Output of a DFT surrogate (not calculations):

BeAlZn₂Pd₆ intermetallic (space group P4/mbm)
functional: ML-DFT-r2SCAN
reflectivity at 550 nm: 59.4 %

CaCuAgSn2 (space group P-4), (100) surface
functional: ML-DFT-r2SCAN
tensile surface stress τ averaged over in-plane directions: 0.52 N/m

Ta₃Nb₄Zn intermetallic (space group P4/mmm)
functional: ML-DFT-r2SCAN
33 component of the elastic stiffness tensor in Voigt notation: 237 GPa

Au2Pb (space group C2/m)
functional: ML-DFT-r2SCAN
reflectivity at 550 nm: 67.9 %

Y4Co7Sn6 (space group R-3)
functional: ML-DFT-r2SCAN
electronic density of states N(E_F) with SO coupling: 0.526 per eV per atom

F-43m ZnSe(110) on P-3m1 MgAl2C2(0001)
functional: ML-r2SCAN+rVV10
minimum atom–atom distance between film and substrate: 2.14 Å

SrRuAsO6 (space group P312)
functional: ML-DFT-r2SCAN
maximum shear piezoelectric coefficient d: 6.6 pC/N

yttrium nickel iridium boride YNiIr₂B (space group P4/mmm)
functional: ML-DFT-r2SCAN
66 component of the elastic stiffness tensor in Voigt notation: 85.0 GPa